Surrogate-model predictions for possibly hypothetical materials (not calculations).

The (110) surface of Bi3O4S2Y (I-42d) was studied in ML-r2SCAN+U+rVV10, where its surface energy equals 0.80 J/m².
Within ML-r²SCAN, the (11-23) surface of O8Sr3Ta2 (R-3m) is found to have a surface energy of 0.72 J/m².